Surrogate-model predictions

At the surrogate r2SCAN+rVV10 level, Pm-3m FeRh(110) on Pm-3m VIr3(110) shows a work of separation of 5.06 J/m².
At the surrogate r2SCAN+rVV10 level, a Hf (0001) (P6$_3$/mmc)/CuInSe$_2$ (101) (I$\bar{4}$2d) junction (remark: this method failed a lab check: work of separation) shows a work of separation of 2.92 J/m².
At the surrogate r2SCAN+rVV10 level, an IrGe$_4$ (10$\bar{1}$1) (P3$_1$21)/HfN (100) (Fm$\bar{3}$m) junction shows a work of separation of 2.19 J/m².
At the surrogate r2SCAN+rVV10 level, Pnma Co2Si(100) on Pm-3m SrHg(110) shows a work of separation of 2.51 J/m².
According to surrogate r2SCAN+rVV10, P6/mmm CoSn(10-10) on Fd-3m C(111) (remark: this method failed a lab check: work of separation) has a work of separation of 4.5 J/m².
At the surrogate r2SCAN+rVV10 level, a ScSi (111) (Cmcm)/CuAl (11$\bar{2}$) (C2/m) junction shows a work of separation of 2.46 J/m².
At the surrogate r2SCAN+rVV10 level, a BiOI (001) (P4/nmm)/XeF$_2$ (101) (I4/mmm) junction shows a work of separation of 0.12 J/m².
According to surrogate r2SCAN+rVV10, an YCu$_5$ (10$\bar{1}$0) (P6/mmm)/TaB$_2$ (10$\bar{1}$2) (P6/mmm) junction has a work of separation of 3.3 J/m².
At the surrogate r2SCAN+rVV10 level, a La$_2$Hf$_2$O$_7$ (110) (Fd$\bar{3}$m)/Mg$_2$Si (110) (Fm$\bar{3}$m) junction shows a work of separation of 0.84 J/m².
According to surrogate r2SCAN+rVV10, an Ag$_2$BaGeS$_4$ (110) (I$\bar{4}$2m)/RbO (011) (Immm) junction has a work of separation of 0.55 J/m².
At the surrogate r2SCAN+rVV10 level, a Tb (10$\bar{1}$0) (P6$_3$/mmc)/TiAl (101) (P4/mmm) junction shows a work of separation of 2.67 J/m².
According to surrogate r2SCAN+rVV10, I4/m Ga2Te5(100) on Fm-3m ThO2(111) has a work of separation of 0.42 J/m².
At the surrogate r2SCAN+rVV10 level, Pnma PdSi(101) on R-3m RbSmSe2(10-11) (remark: this method failed a lab check: work of separation) shows a work of separation of 0.61 J/m².
At the surrogate r2SCAN+rVV10 level, a Pd$_3$Sn (100) (Pm$\bar{3}$m)/ZrS (001) (P4/nmm) junction shows a work of separation of 1.92 J/m².
At the surrogate r2SCAN+rVV10 level, a LiPb (11$\bar{2}$0) (R$\bar{3}$m)/GeTe (110) (Fm$\bar{3}$m) junction (remark: this method failed a lab check: work of separation) shows a work of separation of 0.67 J/m².
At the surrogate r2SCAN+rVV10 level, a PdCoO$_2$ (0001) (R$\bar{3}$m)/PbSe (111) (Fm$\bar{3}$m) junction (remark: this method failed a lab check: work of separation) shows a work of separation of 2.2 J/m².
According to surrogate r2SCAN+rVV10, a CsAuCl$_3$ (112) (I4/mmm)/AlNbO$_4$ (110) (C2/m) junction has a work of separation of 0.48 J/m².
At the surrogate r2SCAN+rVV10 level, a TiB$_2$ (0001) (P6/mmm)/Sb$_2$AsS$_2$ (20$\bar{1}$) (C2/m) junction (remark: this method failed a lab check: work of separation) shows a work of separation of 3.56 J/m².
According to surrogate r2SCAN+rVV10, a LaSe (100) (Fm$\bar{3}$m)/Y$_2$C (0001) (R$\bar{3}$m) junction has a work of separation of 1.2 J/m².
According to surrogate r2SCAN+rVV10, a NdHg (110) (Pm$\bar{3}$m)/Sr$_2$Si (100) (Pnma) junction (remark: this method failed a lab check: work of separation) has a work of separation of 1.05 J/m².
At the surrogate r2SCAN+rVV10 level, a Ti (0001) (P6$_3$/mmc)/Ti$_2$AlC (0001) (P6$_3$/mmc) junction shows a work of separation of 4.34 J/m².
At the surrogate r2SCAN+rVV10 level, a VB$_2$ (10$\bar{1}$1) (P6/mmm)/NiSb$_2$ (010) (Pnnm) junction shows a work of separation of 1.35 J/m².
According to surrogate r2SCAN+rVV10, a Li (100) (Im$\bar{3}$m)/LaZn (110) (Pm$\bar{3}$m) junction has a work of separation of 1.15 J/m².
According to surrogate r2SCAN+rVV10, a NbO (100) (Pm$\bar{3}$m)/NdSe (100) (Fm$\bar{3}$m) junction has a work of separation of 2.37 J/m².
According to surrogate r2SCAN+rVV10, corundum-type Al$_2$O$_3$ (0001) with a Pb (001) overlayer (remark: this method failed a lab check: a work of adhesion's change between two substrates) has a work of separation of 0.55 J/m².
According to surrogate r2SCAN+rVV10, a VS$_4$ (11$\bar{1}$) (C2/c)/BaTiO$_3$ (210) (P4mm) junction has a work of separation of 0.5 J/m².
At the surrogate r2SCAN+rVV10 level, Pm-3m ZrRu(110) on Pm-3m NdHg(110) shows a work of separation of 2.7 J/m².
At the surrogate r2SCAN+rVV10 level, P63/mmc ZrNi3(0001) on Fm-3m SrF2(111) (remark: this method failed a lab check: work of separation) shows a work of separation of 0.75 J/m².
At the surrogate r2SCAN+rVV10 level, a NiSi (111) (Pnma)/Ti$_5$Al$_2$C$_3$ (0001) (R$\bar{3}$m) junction shows a work of separation of 4.42 J/m².
According to surrogate r2SCAN+rVV10, a MgCu$_2$ (110) (Fd$\bar{3}$m)/Pb (100) (Fm$\bar{3}$m) junction has a work of separation of 1.9 J/m².
According to surrogate r2SCAN+rVV10, a TaO$_2$ (100) (P4$_2$/mnm)/Zr (0001) (P6$_3$/mmc) junction has a work of separation of 2.84 J/m².
According to surrogate r2SCAN+rVV10, a Ga$_4$GeO$_8$ (20$\bar{1}$) (C2/m)/AlGaN$_2$ (010) (Pmc2$_1$) [wurtzite (10-10)] junction has a work of separation of 1.06 J/m².